Estimated by a model fitted to DFT

According to ML-predicted r2SCAN+rVV10, P4_2/mnm MoO2(101) with an I4/mcm TiSb2(112) overlayer has an ideal work of separation (W_sep) of 2.11 J/m2.
According to ML-predicted r2SCAN+rVV10, the Bi(0001)/Hf-terminated HfB2(0001) (aluminium diboride type) interface (remark: this method has passed no lab check, and failed one on pairs that react) has a separation work of 1.68 J/m2.
According to ML-predicted r2SCAN+rVV10, Fm-3m Mg2Sn(111) on R-3m Ca2PI(0001) has an ideal work of separation (W_sep) of 0.24 J/m2.
At the ML-predicted r2SCAN+rVV10 level, Fm-3m TiN(100) with an I4/mmm TaNi2(001) overlayer shows an ideal work of separation (W_sep) of 3.61 J/m2.
At the ML-predicted r2SCAN+rVV10 level, F-43m CdS(110) with a P3_221 SiO2(01-11) overlayer shows an ideal work of separation (W_sep) of 0.67 J/m2.
According to ML-predicted r2SCAN+rVV10, R-3c AlF3(01-12) on Pnma Ca2Si(001) has an ideal work of separation (W_sep) of 0.81 J/m2.
According to ML-predicted r2SCAN+rVV10, P4/mmm TiAl(101) with a P6_3/mmc Tl(0001) overlayer has an ideal work of separation (W_sep) of 1.67 J/m2.
At the ML-predicted r2SCAN+rVV10 level, P6_3/mmc Os(10-11) with a Cmcm SrSn(111) overlayer shows an ideal work of separation (W_sep) of 3.02 J/m2.
At the ML-predicted r2SCAN+rVV10 level, Pnnm RuSb2(010) with an I4/mmm SrGa4(112) overlayer (remark: this method failed a lab check: work of separation) shows an ideal work of separation (W_sep) of 1.51 J/m2.
At the ML-predicted r2SCAN+rVV10 level, P2/c Lu2WO6(001) with an Im-3m Cr(100) overlayer (remark: this method failed a lab check: work of separation) shows an ideal work of separation (W_sep) of 2.28 J/m2.
According to ML-predicted r2SCAN+rVV10, the Li(110)/V-terminated V3Si(111) (A15 type) interface (remark: this method has passed no lab check, and failed one on pairs that react) has a separation work of 2.14 J/m2.
At the ML-predicted r2SCAN+rVV10 level, F-43m ZnSe(100) with a Fm-3m NaBr(100) overlayer shows an ideal work of separation (W_sep) of 0.44 J/m2.
According to ML-predicted r2SCAN+rVV10, Fm-3m LiBr(100) with a P4/nmm NdOBr(001) overlayer has an ideal work of separation (W_sep) of 0.35 J/m2.
According to ML-predicted r2SCAN+rVV10, Fm-3m Ag(111) with a Fm-3m TiN(100) overlayer has an ideal work of separation (W_sep) of 1.3 J/m2.
According to ML-predicted r2SCAN+rVV10, F-43m YPtSb(110) on Pnma Ca3SiO(001) has an ideal work of separation (W_sep) of 1.54 J/m2.
At the ML-predicted r2SCAN+rVV10 level, Fd-3m ZnGa2O4(110) with a Cmcm VB(001) overlayer (remark: this method failed a lab check: work of separation) shows an ideal work of separation (W_sep) of 2.26 J/m2.
At the ML-predicted r2SCAN+rVV10 level, Fm-3m CdO(100) with an Im-3m Na(110) overlayer (remark: this method failed a lab check: work of separation) shows an ideal work of separation (W_sep) of 1.02 J/m2.
According to ML-predicted r2SCAN+rVV10, Fm-3m Al(111) with a Cmcm ZrSi2(001) overlayer has an ideal work of separation (W_sep) of 2.11 J/m2.
According to ML-predicted r2SCAN+rVV10, Pb(111) on HfO2(−111) (baddeleyite structure) (remark: this method failed a lab check: a work of adhesion's change between two substrates) has a separation work of 0.51 J/m2.
According to ML-predicted r2SCAN+rVV10, P3_221 CaIr2P2(0001) with a P6_3/mmc Ta4AlC3(0001) overlayer (remark: this method failed a lab check: work of separation) has an ideal work of separation (W_sep) of 3.68 J/m2.
At the ML-predicted r2SCAN+rVV10 level, F-43m ZnSe(110) with a Pnma PtSi(100) overlayer (remark: this method failed a lab check: work of separation) shows an ideal work of separation (W_sep) of 0.85 J/m2.
At the ML-predicted r2SCAN+rVV10 level, Pm-3m SrTiO3(110) with a P4/mcc TaTe4(100) overlayer (remark: this method failed a lab check: work of separation) shows an ideal work of separation (W_sep) of 0.33 J/m2.
According to ML-predicted r2SCAN+rVV10, I4/mcm Zr2Si(001) on P-421m BaS3(001) (remark: this method failed a lab check: work of separation) has an ideal work of separation (W_sep) of 3.98 J/m2.
At the ML-predicted r2SCAN+rVV10 level, P-4m2 CdZnTe2(100) [zincblende (110)] with an Imma BaPbO3(100) overlayer shows an ideal work of separation (W_sep) of 1.17 J/m2.
According to ML-predicted r2SCAN+rVV10, P6/mmm YCu5(10-10) with a P4_132 Mo3Al2C(100) overlayer has an ideal work of separation (W_sep) of 3.41 J/m2.
According to ML-predicted r2SCAN+rVV10, I-42d CuAlSe2(101) with a P6_3/mmc PdTe(10-10) overlayer (remark: this method failed a lab check: work of separation) has an ideal work of separation (W_sep) of 0.51 J/m2.
At the ML-predicted r2SCAN+rVV10 level, the Hf(0001)/Si-terminated W5Si3(110) (W5Si3 type) interface (remark: this method has passed no lab check, and failed one on pairs that react) shows a separation work of 3.69 J/m2.
According to ML-predicted r2SCAN+rVV10, Fd-3m TiW(100) [bcc (100)] on Pm-3m SrZrO3(100) (remark: this method failed a lab check: work of separation) has an ideal work of separation (W_sep) of 2.12 J/m2.
According to ML-predicted r2SCAN+rVV10, I4_1/amd TiO2(101) with a Pm-3m AuZn(110) overlayer (remark: this method failed a lab check: work of separation) has an ideal work of separation (W_sep) of 0.8 J/m2.
At the ML-predicted r2SCAN+rVV10 level, R-3m NiBr2(0001) with a P6_3/mmc Dy(0001) overlayer (remark: this method failed a lab check: work of separation) shows an ideal work of separation (W_sep) of 1.12 J/m2.
At the ML-predicted r2SCAN+rVV10 level, I4/mmm Dy2O2Te(103) with a P6_3/mcm Hf5Si3(10-10) overlayer (remark: this method failed a lab check: work of separation) shows an ideal work of separation (W_sep) of 2.24 J/m2.
According to ML-predicted r2SCAN+rVV10, Fm-3m TmN(100) with an I4/mcm W2B(001) overlayer (remark: this method failed a lab check: work of separation) has an ideal work of separation (W_sep) of 3.26 J/m2.